Estimated by a model fitted to DFT

Q: What does surrogate r2SCAN+rVV10 give for Cmcm LaRh(001) deposited on Pnma P2O5(100) (remark: this method failed a lab check: work of separation)?
A: The interface separation energy is 0.68 J m⁻².

Q: What does surrogate r2SCAN+rVV10 give for Pnma Cr3C2(001) deposited on P4/mmm MnPt(001)?
A: The interface separation energy is 4.8 J m⁻².

Q: What does surrogate r2SCAN+rVV10 give for Pnma SrCO3(101) deposited on Pna2_1 CdP2(010)?
A: The interface separation energy is 0.55 J m⁻².

Q: What does surrogate r2SCAN+rVV10 give for Pm-3m ScPt3(111) deposited on I4/mmm Ca4Bi2O(001) (remark: this method failed a lab check: work of separation)?
A: The interface separation energy is 1.68 J m⁻².

Q: What does surrogate r2SCAN+rVV10 give for Pm-3m PdCu3(100) on Fm-3m Rh(110)?
A: The interface separation energy is 4.24 J m⁻².

Task: estimate the surrogate r2SCAN+rVV10 result for Fd-3m LaRh2(111) deposited on P-6m2 MoP(10-11).
Answer: interface separation energy 2.85 J m⁻²

Task: estimate the surrogate r2SCAN+rVV10 result for Pmc21 AlInN2(110) [wurtzite (10-10)] on P-3m1 SnSe2(0001).
Answer: interface separation energy 0.55 J m⁻²

Task: estimate the surrogate r2SCAN+rVV10 result for Al(001)/TiSi-terminated Ti5Si3(10−11) (remark: this method has passed no lab check, and failed one on pairs that react).
Answer: work of interfacial separation per unit area 2.77 J m⁻²

Task: estimate the surrogate r2SCAN+rVV10 result for P6_3/mmc Os(0001) deposited on Pnma MoGe2(001).
Answer: interface separation energy 4.19 J m⁻²

Task: estimate the surrogate r2SCAN+rVV10 result for Imm2 Cu2GeTe3(101) deposited on R-3m PtCoO2(0001).
Answer: interface separation energy 3.27 J m⁻²

Q: What does surrogate r2SCAN+rVV10 give for Fm-3m Ag(111) on I4/mcm Pt3Ge(101)?
A: The interface separation energy is 2.6 J m⁻².

Q: What does surrogate r2SCAN+rVV10 give for Fm-3m CoSi2(110) deposited on P6/mmm YB2(10-11)?
A: The interface separation energy is 2.96 J m⁻².

Task: estimate the surrogate r2SCAN+rVV10 result for Fmmm Cs2P3(111) deposited on Fm-3m SnF3(100).
Answer: interface separation energy 0.44 J m⁻²

Task: estimate the surrogate r2SCAN+rVV10 result for Fm-3m PtSn2(110) deposited on Pnma CaH2(100) (remark: this method failed a lab check: work of separation).
Answer: interface separation energy 0.87 J m⁻²

Task: estimate the surrogate r2SCAN+rVV10 result for Sn(100)/TiAl-terminated Ti3AlN(111) (remark: this method has passed no lab check, and failed one on pairs that react).
Answer: work of interfacial separation per unit area 2.65 J m⁻²

Q: What does surrogate r2SCAN+rVV10 give for Pm-3m LaB6(111) deposited on I4_1/amd Sn(101)?
A: The interface separation energy is 0.99 J m⁻².

Q: What does surrogate r2SCAN+rVV10 give for Pnnm PtO2(100) deposited on P-4m2 InGaSb2(112) [zincblende (110)]?
A: The interface separation energy is 2.17 J m⁻².

Q: What does surrogate r2SCAN+rVV10 give for Pm-3m TiIr3(100) deposited on R-3m PdCoO2(0001)?
A: The interface separation energy is 5.64 J m⁻².

Task: estimate the surrogate r2SCAN+rVV10 result for Fm-3m Ni(111) on Fm-3m YH2(110).
Answer: interface separation energy 2.43 J m⁻²

Task: estimate the surrogate r2SCAN+rVV10 result for I4_1md NbP(001) deposited on R-3m KNdTe2(10-14) (remark: this method failed a lab check: work of separation).
Answer: interface separation energy 1.51 J m⁻²

Q: What does surrogate r2SCAN+rVV10 give for P6_3/mmc Re(10-10) deposited on Fm-3m PmPo(100)?
A: The interface separation energy is 2.54 J m⁻².

Task: estimate the surrogate r2SCAN+rVV10 result for Fd-3m LaMg2(111) deposited on R-3m PtCoO2(01-12).
Answer: interface separation energy 3.24 J m⁻²

Task: estimate the surrogate r2SCAN+rVV10 result for F-43m NbFeSb(110) deposited on P6_3mc CdS(11-20).
Answer: interface separation energy 1.48 J m⁻²

Q: What does surrogate r2SCAN+rVV10 give for I4/mmm Rb2HgO2(001) deposited on C2/m Gd3BiO3(20-1)?
A: The interface separation energy is 1.25 J m⁻².